Estimates, from a fitted model

# ML-estimated enthalpy of formation ΔH_f [eV atom⁻¹]; ML-estimated thermal conductivity [W/(m K)]
Ba4Ta2MoO12: -3.1, 1.4
Sr3MgO4: -3.0, 3.8
GdDy2IO4: -3.5, 2.2
NaTmF4: -4.0, 4.0
Ga3Ni: -0.31, 32
HfTl3: -0.05, 26
Eu7.5P0.2As3.8Cl6: -2.1, 1.4
K2Rb5Lu2H13: -0.39, 1.9
CuPdO2: -0.74, 12
MnYb2O4: -3.2, 4.4
KInO2: -1.9, 5.9
Fe7Cu6Se3O21: -1.3, 2.8
Na6.67Ge1.9Sn0.1: -0.19, 0.9
molybdenum monocarbide: -0.19, 130
LiAgTe: -0.62, 0.9
Ti0.2Nb0.8Cu2: -0.06, 30
Ta8Fe: -0.03, 19
Cs0.04K1.96LiVS4: -1.3, 1.3
NaSmO2: -3.0, 4.1
Cs2KAsO4: -2.0, 0.9
cupric iodide: -0.23, 1.5
CaCu2Br6: -1.1, 1.2
Co17Si4: -0.23, 20
Rh11S8: -0.43, 13
rhombohedral Ba2P (R-3m): -1.0, 3.3
AgAsH2O4: -1.1, 1.4
Al3S4: -1.3, 3.3
KV4Cu10S18F5: -0.9, 1.5
PtNi5: -0.07, 110
Si3Os: -0.18, 21
hexagonal CsSr2 (P63/mmc): 0.00, 4.3
Ce2O2C2: -2.3, 4.5